Estimates for ideal, clean interfaces

ML-r²SCAN+rVV10 predicts that TiN(001) bonded to SrHfO3(001) (remark: this method failed a lab check: a work of adhesion's change between two substrates) has an interface separation energy of 1.2 J/m^2.
ML-r²SCAN+rVV10 predicts that Pnma Pt3Ge2(100) on Pnma Ni2Si(100) has a work of separation per unit area of 3.6 J/m^2.
ML-r²SCAN+rVV10 predicts that LaSe(100) grown on Sr2In2O5(100) (remark: this method failed a lab check: work of separation) has a work of separation per unit area of 2.9 J/m^2.
ML-r²SCAN+rVV10 predicts that AlInP2(001) [zincblende (100)] grown on OsAl2(110) has a work of separation per unit area of 1.7 J/m^2.
ML-r²SCAN+rVV10 gives Mg2PN3(100) grown on La2Pd2O5(110) a work of separation per unit area of 1.5 J/m^2.
ML-r²SCAN+rVV10 gives Pm-3m VIr3(100) on I-4 ZnAl2Te4(100) (remark: this method failed a lab check: work of separation) a work of separation per unit area of 2.5 J/m^2.
ML-r²SCAN+rVV10 gives Tb(0001) grown on Ba3SnO(110) a work of separation per unit area of 1 J/m^2.
ML-r²SCAN+rVV10 predicts that TbMg(100) grown on Ta2GaC(0001) has a work of separation per unit area of 3.3 J/m^2.
ML-r²SCAN+rVV10 predicts that Bi(0001) grown on ZrSe3(001) (remark: this method failed a lab check: work of separation) has a work of separation per unit area of 0.4 J/m^2.
ML-r²SCAN+rVV10 predicts that CoGe(110) grown on AgAlSe2(101) (remark: this method failed a lab check: work of separation) has a work of separation per unit area of 1.2 J/m^2.
ML-r²SCAN+rVV10 predicts that Ho(10-10) grown on TaNi2(112) has a work of separation per unit area of 4.1 J/m^2.
ML-r²SCAN+rVV10 predicts that SiTe2(01-11) grown on Dy2O2Te(102) (remark: this method failed a lab check: work of separation) has a work of separation per unit area of 0.5 J/m^2.
ML-r²SCAN+rVV10 predicts that ZnPtF6(01-12) grown on BiGaO3(010) has a work of separation per unit area of 0.4 J/m^2.
ML-r²SCAN+rVV10 gives ZrSiSe(001) grown on BaSiF6(10-10) (remark: this method failed a lab check: work of separation) a work of separation per unit area of 0.2 J/m^2.
ML-r²SCAN+rVV10 gives Hf(0001) bonded to Y-ended YB2(11−21) (remark: this method has passed no lab check, and failed one on pairs that react) an interface separation energy of 2.4 J/m^2.
ML-r²SCAN+rVV10 gives Sr(0001) grown on Cr2AlC(10-10) a work of separation per unit area of 1.6 J/m^2.
ML-r²SCAN+rVV10 predicts that Cu3Au(111) bonded to Ga-ended Ti2GaC(0001) (remark: this method has passed no lab check, and failed one on pairs that react) has an interface separation energy of 2.9 J/m^2.
ML-r²SCAN+rVV10 gives MgWO4(010) grown on HgCdO2(11-1) a work of separation per unit area of 0.8 J/m^2.
ML-r²SCAN+rVV10 predicts that In2S3(001) grown on MgSc2S4(100) has a work of separation per unit area of 0.6 J/m^2.
ML-r²SCAN+rVV10 gives Ba2PdF6(100) grown on FeGa3(001) a work of separation per unit area of 0.9 J/m^2.
ML-r²SCAN+rVV10 predicts that FeSi(110) grown on SiC(100) (F-43m) has a work of separation per unit area of 4.8 J/m^2.
ML-r²SCAN+rVV10 predicts that InSe(0001) (P-6m2) grown on GaP(110) has a work of separation per unit area of 0.2 J/m^2.
ML-r²SCAN+rVV10 predicts that MgPd(100) grown on Pt(110) has a work of separation per unit area of 4.1 J/m^2.
ML-r²SCAN+rVV10 predicts that P42/mnm RuO2(100) on C2/m NbAs2(001) has a work of separation per unit area of 3.2 J/m^2.